Values estimated by a neural network for possibly hypothetical materials:

compound & space group & method & surface energy [J/m2] \\
\hline
Mo$_3$Ru(221) slab & #223 & ML-r2SCAN+rVV10 & 3.44 \\
GaHfNi$_4$(100) slab & #216 & ML-r²SCAN & 2.12 \\